Q: What does ML-r2SCAN+rVV10 give for Ti2As (P63/mmc, no. 194)?
A: The net spin moment is 0.000 Bohr magnetons per atom.

Q: What does ML-r2SCAN give for ScRu2GeC (Cmcm, no. 63)?
A: The S-wave velocity V_S is 2.85 km/s.